{"compound": "amorphous Si33.6Al1.4O56.6N8.5", "method": "ML-r2SCAN with HSE06's shift", "remark": "a learned potential made the glass; this method failed a lab check", "predicted Tauc-plot optical bandgap [eV]": 6.31}